Compound, Space group, System, Functional, Formation energy [eV]
SrSmLiFeO6, Pmma, "neutral O vacancy, O-rich", ML-r2SCAN+U, -0.12
As₄Ca₂Cu₆Ge₃O₂₄, "P-1, No. 2", "neutral O vacancy, at the O-rich extreme", ML-r2SCAN, 2.23
AgScIr₂O₆ (silver scandium iridium oxide), "P-1, No. 2", "neutral O vacancy, at the O-rich extreme", ML-r2SCAN, 3.01
CsAuTe, Pmma, "neutral Cs vacancy, Cs-rich", ML-r2SCAN, 3.29
TiNbC₂ (titanium niobium carbide), "R-3m, No. 166", "neutral C vacancy, at the C-rich extreme", ML-r2SCAN, 0.32
Zr₃Co₃C (zirconium cobalt carbide), "Fd-3m, No. 227", "neutral Co vacancy, at the Co-rich extreme", ML-r2SCAN, 1.67
Nb2Sn5O7, Pbcn, "neutral O vacancy, O-rich", ML-r2SCAN, 4.50
Ti₃Al₃N (titanium aluminum nitride), "Fd-3m, No. 227", "neutral N vacancy, at the N-rich extreme", ML-r2SCAN, 4.06
Co₂CdO₄ (cobalt cadmium oxide), "P-42m, No. 111", "neutral O vacancy, at the O-rich extreme", ML-r2SCAN+rVV10, 2.76
Ba3Hf2Se7, I4/mmm, "neutral Se vacancy, Se-rich", ML-r2SCAN, 2.27
Sr₄Ni₃O₁₀ (strontium nickel oxide), "P2₁/c, No. 14", "neutral O vacancy, at the O-rich extreme", ML-r2SCAN+U, 0.54
Ga4GeSb2Se, I-42m, "neutral Ga vacancy, Ga-rich", ML-r2SCAN+rVV10, 1.86